Surrogate-model predictions

Compound & Theory & Remark & Work of separation [J/m²] \\
\hline
Y (0001)/rock salt-type LiCl (110) & ML-predicted r²SCAN+rVV10 & this method failed a lab check: a work of adhesion's change between two substrates & 0.73 \\
PrMg (110) [Pm-3m] on a LuPd (100) [Pm-3m] substrate & ML-predicted r²SCAN+rVV10 & - & 2.39 \\
Ru (10-10) [P63/mmc] on a PbClF (001) [P4/nmm] substrate & ML-predicted r²SCAN+rVV10 & this method failed a lab check: work of separation & 0.94 \\
Ir3Si (101) [I4/mcm] on an YSi2 (001) [I41/amd] substrate & ML-predicted r²SCAN+rVV10 & - & 4.35 \\
Ni2In3 (0001) [P-3m1] on a MoB2 (10-14) [R-3m] substrate & ML-predicted r²SCAN+rVV10 & - & 2.13 \\
Mg (10-11) [P63/mmc] on a Ta2C (01-11) [P-3m1] substrate & ML-predicted r²SCAN+rVV10 & - & 2.84 \\
LuMg (100) [Pm-3m] on a WC (10-10) [P-6m2] substrate & ML-predicted r²SCAN+rVV10 & - & 4.2 \\
Pm-3m ThTe(110) on Pnma CaZrO3(010) & ML-predicted r²SCAN+rVV10 & this method failed a lab check: work of separation & 1.63 \\
Nb2B3 (010) [Cmcm] on a ScGe (111) [Cmcm] substrate & ML-predicted r²SCAN+rVV10 & - & 3.1 \\
ZrC (100) [Fm-3m] on a VIr3 (100) [Pm-3m] substrate & ML-predicted r²SCAN+rVV10 & - & 3.94 \\
Hf (0001)/SiO2 (111) (α-cristobalite type) & ML-predicted r²SCAN+rVV10 & this method failed a lab check: a work of adhesion's change between two substrates & 2.16 \\
Pt3Sn (111)/scheelite-type CaMoO4 (112) & ML-predicted r²SCAN+rVV10 & this method failed a lab check: a work of adhesion's change between two substrates & 0.66 \\
LiO (11-20) [P63/mmc] on a K2Pt (110) [Fm-3m] substrate & ML-predicted r²SCAN+rVV10 & - & 1.09 \\
MoP (0001) [P-6m2] on a Pa (110) [I4/mmm] substrate & ML-predicted r²SCAN+rVV10 & - & 5.03 \\
Ag (110) [Fm-3m] on a HfH2 (101) [I4/mmm] substrate & ML-predicted r²SCAN+rVV10 & - & 1.93 \\
NbN (100) [Fm-3m] on a CuInS2 (110) [I-42d] substrate & ML-predicted r²SCAN+rVV10 & this method failed a lab check: work of separation & 1.16 \\
LuS (100) [Fm-3m] on a TiRe (100) [Pm-3m] substrate & ML-predicted r²SCAN+rVV10 & - & 2.86 \\
P6/mmm AlB2(10-11) on P6/mmm SrAg5(10-10) & ML-predicted r²SCAN+rVV10 & - & 1.68 \\
ThP (100) [Fm-3m] on a VFeSb (100) [F-43m] substrate & ML-predicted r²SCAN+rVV10 & this method failed a lab check: work of separation & 2.67 \\
P-3m1 HfS2(0001) on P63/mmc YCuO2(11-20) & ML-predicted r²SCAN+rVV10 & - & 0.59 \\
Co2FeSi (110) [Fm-3m] on a CoGe2 (201) [Cmce] substrate & ML-predicted r²SCAN+rVV10 & - & 3.25 \\
YSi (010) [Cmcm] on a NiSi2 (111) [Fm-3m] substrate & ML-predicted r²SCAN+rVV10 & - & 2.06 \\
LaRhO3 (110) [Pnma] on a MgPdF6 (01-12) [R-3] substrate & ML-predicted r²SCAN+rVV10 & - & 2.58 \\
Au (100) [Fm-3m] on a SrNbO3 (010) [Pnma] substrate & ML-predicted r²SCAN+rVV10 & - & 2.02 \\
GaSe (0001) [P-6m2] on a RbCaF3 (100) [Pm-3m] substrate & ML-predicted r²SCAN+rVV10 & - & 0.25 \\
MoSi2 (001) [I4/mmm] on a BiVO4 (010) [Pbcn] substrate & ML-predicted r²SCAN+rVV10 & this method failed a lab check: work of separation & 1.87 \\
Ta (100) [Im-3m] on a LaSeF (10-10) [P63/mmc] substrate & ML-predicted r²SCAN+rVV10 & this method failed a lab check: work of separation & 0.87 \\
R-3m Ba2NF(01-12) on Cccm SrGa2Te4(010) & ML-predicted r²SCAN+rVV10 & - & 1.02 \\
VB (001) [Cmcm] on a Gd3BiO3 (100) [C2/m] substrate & ML-predicted r²SCAN+rVV10 & this method failed a lab check: work of separation & 2.38 \\
P63/mmc MoS2(0001) on P63/mmc WS2(0001) & ML-predicted r²SCAN+rVV10 & - & 0.38 \\
Ti2C (100) [Fd-3m] on a KH (100) [Fm-3m] substrate & ML-predicted r²SCAN+rVV10 & this method failed a lab check: work of separation & 0.76 \\
PdCu3 (100) [Pm-3m] on a Cu2ZnGeTe4 (001) [I-4] substrate & ML-predicted r²SCAN+rVV10 & this method failed a lab check: work of separation & 1.92 \\